Machine-learning estimates for real and hypothetical materials (not calculations)

Task: estimate the ML-HSE06 result for a Se_As center in As2Se2S in C2/m, monoclinic (remark: further charges may be stable).
Answer: E(−1/0) - E_VBM 0.50 eV

Task: estimate the ML-HSE06 result for a C_O center in Ca2GeO4 in Pnma, orthorhombic (remark: further charges may be stable).
Answer: E(−1/0) - E_VBM 3.88 eV

Q: What does ML-r2SCAN with HSE06 band edges give for an As_Th center in Na2ThAs2 in P-3m1, trigonal (remark: further charges may be stable)?
A: The E(−1/0) - E_VBM is 0.95 eV.

Task: estimate the ML-r2SCAN with HSE06 band edges result for a F_i center in Cs3AcF6 in P21/c, monoclinic (remark: further charges may be stable).
Answer: E(−1/0) - E_VBM 1.98 eV

Task: estimate the ML-HSE06 result for a Sn_i center in ZnSnP2 in I-42d, tetragonal (remark: further charges may be stable).
Answer: E(−1/0) - E_VBM 1.55 eV

Task: estimate the ML-HSE06 result for a W_Nb center in Aurivillius-phase SrBi2Nb2O9 in Cmc21, orthorhombic (remark: further charges may be stable).
Answer: E(−1/0) - E_VBM 3.60 eV

Q: What does ML-DD-RSH-CAM give for a Mn_In center in AgInTeS in Cc, monoclinic (remark: further charges may be stable)?
A: The E(−1/0) - E_VBM is 0.17 eV.

Q: What does ML-HSE06 give for As on Se's site in ScAsSe3 in P21/m (remark: further charges may be stable)?
A: The E(−1/0) - E_VBM is 0.31 eV.

Q: What does ML-r2SCAN with HSE06 band edges give for a Si_P center in Zn7P10 in Fdd2, orthorhombic (remark: further charges may be stable)?
A: The E(−1/0) - E_VBM is 0.43 eV.

Task: estimate the ML-HSE06 result for At on Sr's site in Sr8Lu4Tl3At3O26 in R3 (remark: further charges may be stable).
Answer: E(−1/0) - E_VBM 1.81 eV

Task: estimate the ML-DD-RSH-CAM result for a Nd_O center in Nd3In2PO10 in P63, hexagonal (remark: further charges may be stable; 4f levels left out).
Answer: E(−1/0) - E_VBM 4.76 eV

Q: What does ML-r2SCAN with HSE06 band edges give for a Mg_In center in ZnInGaO4 in R3m, rhombohedral (remark: further charges may be stable)?
A: The E(−1/0) - E_VBM is 0.89 eV.